Estimated by a model fitted to DFT

[surrogate r2SCAN+rVV10] tetragonal MgF2 (101) on trigonal SrMg2Sb2 (0001): work of separation = 0.6 J/m²
[surrogate r2SCAN+rVV10] orthorhombic SrRuO3 (010) on cubic Si (110) (remark: this method failed a lab check: work of separation): work of separation = 3.2 J/m²
[surrogate r2SCAN+rVV10] tetragonal Gd2BiO2 (001) on tetragonal BiOI (001) (remark: this method failed a lab check: work of separation): work of separation = 1.6 J/m²
[surrogate r2SCAN+rVV10] cubic Fe4N (100) on hexagonal Li3N (10-10) (remark: this method failed a lab check: work of separation): work of separation = 2.4 J/m²
[surrogate r2SCAN+rVV10] P63/mmc C(0001) on Fd-3m ZrW2(111): work of separation = 1.5 J/m²
[surrogate r2SCAN+rVV10] cubic ZrMo2 (111) on cubic CaTe (100) (remark: this method failed a lab check: work of separation): work of separation = 1.5 J/m²
[surrogate r2SCAN+rVV10] P213 RhSi(110) on I222 Ag2BaSnS4(001) (remark: this method failed a lab check: work of separation): work of separation = 1 J/m²
[surrogate r2SCAN+rVV10] rhombohedral MoB2 (10-14) on hexagonal NbB2 (0001): work of separation = 5 J/m²
[surrogate r2SCAN+rVV10] hexagonal YCuO2 (11-22) on cubic Li2S (110): work of separation = 1.1 J/m²
[surrogate r2SCAN+rVV10] cubic Ti2C (110) on cubic CoAl (110): work of separation = 3.5 J/m²
[surrogate r2SCAN+rVV10] orthorhombic Mg2SiO4 (100) on trigonal Sm2O2S (01-11): work of separation = 1 J/m²
[surrogate r2SCAN+rVV10] cubic VRh3 (111) on monoclinic TaTe2 (20-1): work of separation = 1.8 J/m²
[surrogate r2SCAN+rVV10] cubic Pt (111) on orthorhombic LaCrO3 (110) (remark: this method failed a lab check: work of separation): work of separation = 1.4 J/m²
[surrogate r2SCAN+rVV10] cubic Nb (111) on cubic CoSi (111): work of separation = 4.5 J/m²
[surrogate r2SCAN+rVV10] cubic Mo3Al2C (100) on cubic LaSn3 (100): work of separation = 2.7 J/m²
[surrogate r2SCAN+rVV10] monoclinic Pd7Se2 (10-1) on cubic VN (100): work of separation = 1.7 J/m²
[surrogate r2SCAN+rVV10] cubic TmMg (100) on cubic HoRh (110): work of separation = 2.5 J/m²
[surrogate r2SCAN+rVV10] P4/mbm Nb3Si2(110) on I4/m CsAgO(110) (remark: this method failed a lab check: work of separation): work of separation = 1.6 J/m²
[surrogate r2SCAN+rVV10] Im-3 CoSb3(110) on I-42d ZnSnSb2(110): work of separation = 1.4 J/m²
[surrogate r2SCAN+rVV10] hexagonal NiSb (10-10) on monoclinic BeP2 (110) (remark: this method failed a lab check: work of separation): work of separation = 0.7 J/m²
[surrogate r2SCAN+rVV10] tetragonal Sn (110) on orthorhombic KAuO2 (011) (remark: this method failed a lab check: work of separation): work of separation = 0.6 J/m²
[surrogate r2SCAN+rVV10] cubic Cu (100) on cubic ZnCr2O4 (100) (remark: this method failed a lab check: work of separation): work of separation = 2 J/m²
[surrogate r2SCAN+rVV10] cubic GdSb (100) on orthorhombic InBr (010) (remark: this method failed a lab check: work of separation): work of separation = 0.8 J/m²
[surrogate r2SCAN+rVV10] Fm-3m Cs2PbCl6(100) on P-31m SrSb2O6(10-12): work of separation = 0.3 J/m²
[surrogate r2SCAN+rVV10] I41/a CaZnF4(001) on P213 RuGe(100): work of separation = 0.6 J/m²
[surrogate r2SCAN+rVV10] cubic Li (100) on cubic Pd (111): work of separation = 3.1 J/m²
[surrogate r2SCAN+rVV10] cubic NiAl (110) on tetragonal K2HgO2 (001) (remark: this method failed a lab check: work of separation): work of separation = 0.5 J/m²
[surrogate r2SCAN+rVV10] P63mc CdSe(10-10) on P-3m1 BaMg2Bi2(0001): work of separation = 0.7 J/m²
[surrogate r2SCAN+rVV10] orthorhombic PtF4 (100) on cubic SrMnO3 (111): work of separation = 2.4 J/m²
[surrogate r2SCAN+rVV10] Ta (110)/LiCl (110) (remark: this method failed a lab check: a work of adhesion's change between two substrates): work of separation = 0.7 J/m²
[surrogate r2SCAN+rVV10] monoclinic Cu6Sn5 (110) on hexagonal ZrNi3 (10-10): work of separation = 3.3 J/m²
[surrogate r2SCAN+rVV10] tetragonal MoO2 (101) on trigonal CaMg2Bi2 (10-11) (remark: this method failed a lab check: work of separation): work of separation = 1.2 J/m²